Estimated by a model fitted to DFT

Compound  Space group  Case  Theory  Result
4H-SiC  No. 186  defect pair of In on the Si site and the Na interstitial  estimated HSE06  binding energy for In(Si)^{1-} + Na(i)^{1+} → (In(Si)–Na(i))^{0} (isolated defects minus complex) 0.66 eV
monoclinic HfO2  No. 14  defect pair of Lu on the Hf site and Mo on the Hf site  ML-estimated HSE06  binding energy for Lu(Hf)^{1-} + Mo(Hf)^{1+} → (Lu(Hf)–Mo(Hf))^{0} (isolated defects minus complex) 0.3 eV